# Machine-learning estimates for possibly hypothetical materials (not calculations)

Ti3Zn15Ga3Cu2 (space group Pm, No. 6) / ML-r2SCAN meta-GGA / plasma frequency: 3.27 eV
Al12CoNi3Ru17 (space group R-3m, No. 166) / ML-r²SCAN, from the Fermi surface / mean plasma frequency: 3.87 eV
Sc4Ti2P4SeS3 (space group Fmm2) / ML-r²SCAN+rVV10 / plasma frequency: 1.60 eV
Sc2Zr5In (space group Amm2, No. 38) / ML-r2SCAN meta-GGA / plasma frequency: 2.20 eV
Zr2InN2 (space group I4/mmm, No. 139) / ML-r²SCAN+rVV10, from the Fermi surface / mean plasma frequency: 4.42 eV
YTiN2 (space group Imm2, No. 44) / ML-r2SCAN meta-GGA / plasma frequency: 3.73 eV
Au3Rh8Zn3 (space group C2/m, No. 12) / ML-r2SCAN meta-GGA / plasma frequency: 3.26 eV
TbCoGa (space group Pnma, No. 62) / ML-r2SCAN meta-GGA / plasma frequency: 2.01 eV
Ba4Ag3Al (space group Pmm2, No. 25) / ML-r2SCAN meta-GGA / plasma frequency: 2.44 eV
Sm2MgSi2 (space group P4/mbm, No. 127) / ML-r2SCAN meta-GGA / plasma frequency: 2.58 eV
Fe2PtGe (space group P4/mmm, No. 123) / ML-r2SCAN meta-GGA / plasma frequency: 5.15 eV
YCoIn3 (space group I4mm, No. 107) / ML-r2SCAN meta-GGA / plasma frequency: 3.31 eV
AgAuIn4 (space group P4/mmm, No. 123) / ML-r2SCAN meta-GGA / plasma frequency: 7.32 eV
Sn2Co5Zn5 (space group Pmmm) / ML-r2SCAN meta-GGA / plasma frequency: 3.27 eV
TaPt3W2 (space group Immm, No. 71) / ML-r²SCAN, from the Fermi surface / mean plasma frequency: 4.70 eV
Ta4Ca5 (space group I4/mmm, No. 139) / ML-r2SCAN meta-GGA / plasma frequency: 2.45 eV
UTa2CuPd6Ru2 (space group P3121, No. 152) / ML-r2SCAN meta-GGA / plasma frequency: 2.47 eV
BaY3FeB9 (space group P63mc, No. 186) / ML-r2SCAN meta-GGA / plasma frequency: 1.97 eV
Cu4AgZn2 (space group Immm) / ML-r2SCAN meta-GGA / plasma frequency: 7.83 eV
Ac6S2Ge (space group P-62m, No. 189) / ML-r2SCAN meta-GGA / plasma frequency: 2.10 eV
TaNiSbMn4 (space group Imma, No. 74) / ML-r2SCAN meta-GGA / plasma frequency: 2.25 eV
Lu2NiSb2 (space group R3m) / ML-r2SCAN meta-GGA / plasma frequency: 1.44 eV
Ca2Zn2Si3 (space group Cmcm, No. 63) / ML-r2SCAN meta-GGA / plasma frequency: 2.65 eV
Y2Sb2Se7 (space group P-42m, No. 111) / ML-r²SCAN+rVV10 / plasma frequency: 3.28 eV